Task: estimate the ML-DFT (r2SCAN) result for tetragonal AlP₃Pb₄Zr₂ in P4̄m2, tetragonal.
Answer: 550 nm reflectance 52.0 %

Q: What does ML-r²SCAN+U give for cubic CdFe₄O₁₂Ti₃ in Im3̄, cubic?
A: The 550 nm reflectance is 21.1 %.

Task: estimate the ML-DFT (r2SCAN) result for orthorhombic Ca₃Ga₆Sn₅ in Pmmn, orthorhombic.
Answer: 550 nm reflectance 65.8 %

Q: What does ML-DFT (r2SCAN) give for cubic Mg₄NbZn in F4̄3m, cubic?
A: The 550 nm reflectance is 57.8 %.

Q: What does ML-DFT (r2SCAN) give for tetragonal Ge₂Mg₂Sc in P4/mbm, tetragonal?
A: The 550 nm reflectance is 50.9 %.

Q: What does ML-DFT (r2SCAN) give for monoclinic Al₂Cu₄Zn₃ in C2/m, monoclinic?
A: The 550 nm reflectance is 66.3 %.

Q: What does ML-DFT (r2SCAN) give for monoclinic O₂Si₃SnTi in Cm, monoclinic?
A: The 550 nm reflectance is 46.6 %.

Task: estimate the ML-DFT (r2SCAN) result for monoclinic Ag₂CaGa₈ in C2/m, monoclinic.
Answer: 550 nm reflectance 67.8 %

Q: What does ML-DFT (r2SCAN) give for trigonal La₂Pr₇ in P3̄1m, trigonal?
A: The 550 nm reflectance is 66.1 %.

Q: What does ML-DFT (r2SCAN) give for orthorhombic Ca₃Ir₃Mg in Cmcm, orthorhombic?
A: The 550 nm reflectance is 47.5 %.

Q: What does ML-DFT (r2SCAN) give for tetragonal CuInZr₆ in I4/mmm, tetragonal?
A: The 550 nm reflectance is 56.9 %.

Q: What does ML-DFT (r2SCAN) give for La12HfSn2Pd9 in P1?
A: The 550 nm reflectance is 51.5 %.

Q: What does ML-DFT (r2SCAN) give for Li2BeSb in Fm-3m?
A: The 550 nm reflectance is 39.6 %.

Q: What does ML-DFT (r2SCAN) give for trigonal AuCu₂Zr₃ in P3̄m1, trigonal?
A: The 550 nm reflectance is 49.5 %.

Q: What does ML-DFT (r2SCAN) give for orthorhombic CrMn₂Pd in Cmcm, orthorhombic?
A: The 550 nm reflectance is 48.6 %.

Q: What does ML-DFT (r2SCAN) give for rhombohedral Mn₂Ru₂Ta₂V₃ in R3m, rhombohedral?
A: The 550 nm reflectance is 60.0 %.

Q: What does ML-DFT (r2SCAN) give for orthorhombic Cd₄Sn₄Sr₃ in Immm, orthorhombic?
A: The 550 nm reflectance is 56.5 %.

Q: What does ML-DFT (r2SCAN) give for orthorhombic Cu₂Ga₅HfPdRu₆Ti₅ in Cmmm, orthorhombic?
A: The 550 nm reflectance is 53.9 %.

Q: What does ML-r²SCAN+rVV10 give for monoclinic AuB₉Ba₂Cu₂W₆ in C2/m, monoclinic?
A: The 550 nm reflectance is 48.9 %.

Task: estimate the ML-DFT (r2SCAN) result for BaHf2Ti2H2Pd in P1.
Answer: 550 nm reflectance 50.1 %

Q: What does ML-DFT (r2SCAN) give for BaY2Al in Cmmm?
A: The 550 nm reflectance is 51.2 %.

Task: estimate the ML-DFT (r2SCAN) result for hexagonal GaMgSm in P6̄2m, hexagonal.
Answer: 550 nm reflectance 60.6 %

Task: estimate the ML-DFT (r2SCAN) result for LaAuSb in P63/mmc.
Answer: 550 nm reflectance 50.2 %

Q: What does ML-DFT (r2SCAN) give for orthorhombic Y₂Zn₃ in Cmce, orthorhombic?
A: The 550 nm reflectance is 56.3 %.

Task: estimate the ML-DFT (r2SCAN) result for La3AsS2 in Immm.
Answer: 550 nm reflectance 16.7 %

Task: estimate the ML-DFT (r2SCAN) result for orthorhombic GaGeLa₂Pd₆ in Immm, orthorhombic.
Answer: 550 nm reflectance 50.5 %

Q: What does ML-DFT (r2SCAN) give for orthorhombic LaPtSi in Pnma, orthorhombic?
A: The 550 nm reflectance is 43.8 %.

Task: estimate the ML-DFT (r2SCAN) result for tetragonal Cu₂Y₂Zn in P4/mbm, tetragonal.
Answer: 550 nm reflectance 51.1 %

Task: estimate the ML-DFT (r2SCAN) result for Mg5Ir4In in P4/mmm.
Answer: 550 nm reflectance 66.7 %

Q: What does ML-DFT (r2SCAN) give for tetragonal As₄CoNd₂Pd in P4̄, tetragonal?
A: The 550 nm reflectance is 47.7 %.

Q: What does ML-DFT (r2SCAN) give for tetragonal Ir₄La₅Pd₂₅Pt₆ in I4mm, tetragonal?
A: The 550 nm reflectance is 57.7 %.

Task: estimate the ML-DFT (r2SCAN) result for tetragonal AlNi₂Si in I4̄m2, tetragonal.
Answer: 550 nm reflectance 51.5 %